# Approximate values from a learned model (not simulated directly)

Task: estimate the ML-r²SCAN+rVV10 with HSE06 band edges result for the Os(0001)/ThO2(110) (fluorite type) interface.
Answer: n-SBH 3.29 eV

Q: What does ML-r²SCAN+rVV10 with HSE06 band edges give for Fe(110) on Sn-ended SrSnO3(010) (orthorhombic perovskite structure)?
A: The n-SBH is 0.58 eV.

Task: estimate the ML-r²SCAN+rVV10 with HSE06 band edges result for the Cu(001)/YF3(001) (β-YF3 type) interface.
Answer: n-SBH 4.21 eV

Q: What does ML-r²SCAN+rVV10 with HSE06 band edges give for K(110) on NaF(110) (rock salt structure)?
A: The n-SBH is 1.56 eV.

Task: estimate the ML-r²SCAN+rVV10 with HSE06 band edges result for the Sr(111)/Si3N4(0001) (α-silicon nitride structure) interface.
Answer: n-SBH 3.29 eV

Q: What does ML-r²SCAN+rVV10 with HSE06 band edges give for the Nb(110)/Ca-terminated CaTiO3(010) (orthorhombic perovskite type) interface?
A: The n-SBH is 0.20 eV.

Task: estimate the ML-r²SCAN+rVV10 with HSE06 band edges result for Pd(111) on BaWO4(101) (scheelite structure).
Answer: n-SBH 3.23 eV

Task: estimate the ML-r²SCAN+rVV10 with HSE06 band edges result for Tl(0001) on Y2Si2O7(110) (thortveitite structure).
Answer: n-SBH 2.32 eV

Q: What does ML-r²SCAN+rVV10 with HSE06 band edges give for the Ca(001)/SrMoO4(001) (scheelite type) interface?
A: The n-SBH is 0.40 eV.

Q: What does ML-r²SCAN+rVV10 with HSE06 band edges give for the Cu(001)/Sc2O3(110) (bixbyite type) interface?
A: The n-SBH is 2.23 eV.

Q: What does ML-r²SCAN+rVV10 with HSE06 band edges give for the Au(001)/AlN(10−10) (wurtzite type) interface?
A: The n-SBH is 3.43 eV.

Q: What does ML-r²SCAN+rVV10 with HSE06 band edges give for the TiN(001)/KCl(110) (rock salt type) interface?
A: The n-SBH is 1.60 eV.

Task: estimate the ML-r²SCAN+rVV10 with HSE06 band edges result for Be(0001) on BeO(11−20) (wurtzite structure).
Answer: n-SBH 5.26 eV

Q: What does ML-r²SCAN+rVV10 with HSE06 band edges give for the RuAl(110)/Sr2TiO4(001) (K2NiF4 type) interface?
A: The n-SBH is 0.45 eV.

Q: What does ML-r²SCAN+rVV10 with HSE06 band edges give for Zn(0001) on SnO2(101) (rutile structure)?
A: The n-SBH is -0.25 eV.

Q: What does ML-r²SCAN+rVV10 with HSE06 band edges give for the Ru(0001)/YPO4(100) (zircon type) interface?
A: The n-SBH is 3.72 eV.

Q: What does ML-r²SCAN+rVV10 with HSE06 band edges give for the Sb(0001)/Sr-terminated SrSnO3(010) (orthorhombic perovskite type) interface?
A: The n-SBH is 1.47 eV.

Task: estimate the ML-r²SCAN+rVV10 with HSE06 band edges result for Pb(001) on LiTaO3(11−20) (lithium niobate structure).
Answer: n-SBH 0.95 eV

Task: estimate the ML-r²SCAN+rVV10 with HSE06 band edges result for Be(0001) on LaScO3(100) (orthorhombic perovskite structure).
Answer: n-SBH 2.04 eV

Q: What does ML-r²SCAN+rVV10 with HSE06 band edges give for the Au(001)/Hf-terminated SrHfO3(010) (orthorhombic perovskite type) interface?
A: The n-SBH is 3.12 eV.

Q: What does ML-r²SCAN+rVV10 with HSE06 band edges give for the Ru(0001)/MgCO3(10−14) (calcite type) interface?
A: The n-SBH is 2.67 eV.

Task: estimate the ML-r²SCAN+rVV10 with HSE06 band edges result for the CuAu(101)/Zr-terminated SrZrO3(101) (orthorhombic perovskite type) interface.
Answer: n-SBH 2.29 eV

Task: estimate the ML-r²SCAN+rVV10 with HSE06 band edges result for the Ru(0001)/GaPO4(01−12) (berlinite type) interface.
Answer: n-SBH 2.62 eV

Q: What does ML-r²SCAN+rVV10 with HSE06 band edges give for the NiAl(110)/YAlO3(100) (orthorhombic perovskite type) interface?
A: The n-SBH is 3.15 eV.

Q: What does ML-r²SCAN+rVV10 with HSE06 band edges give for Pt(111) on YF3(010) (β-YF3 structure)?
A: The n-SBH is 4.89 eV.

Task: estimate the ML-r²SCAN+rVV10 with HSE06 band edges result for the Mg(0001)/Y2Si2O7(110) (thortveitite type) interface.
Answer: n-SBH 1.60 eV

Task: estimate the ML-r²SCAN+rVV10 with HSE06 band edges result for Cd(0001) on InTaO4(010) (wolframite structure).
Answer: n-SBH 1.85 eV

Task: estimate the ML-r²SCAN+rVV10 with HSE06 band edges result for the In(101)/Ca-terminated CaTiO3(010) (orthorhombic perovskite type) interface.
Answer: n-SBH 0.70 eV

Q: What does ML-r²SCAN+rVV10 with HSE06 band edges give for the Ag(111)/AlN(11−20) (wurtzite type) interface?
A: The n-SBH is 3.01 eV.

Task: estimate the ML-r²SCAN+rVV10 with HSE06 band edges result for the Pt(111)/Ti-terminated CaTiO3(010) (orthorhombic perovskite type) interface.
Answer: n-SBH 1.11 eV

Task: estimate the ML-r²SCAN+rVV10 with HSE06 band edges result for the Mo(110)/LaGaO3(010) (orthorhombic perovskite type) interface.
Answer: n-SBH 2.11 eV

Q: What does ML-r²SCAN+rVV10 with HSE06 band edges give for the Pt3Sn(111)/Ga2O3(0001) (corundum structure) interface?
A: The n-SBH is 2.14 eV.